Compound; Space group; Method; low-frequency dielectric constant
CaZn₄F₁₀; I4/m, #87; ML-r2SCAN; 9.5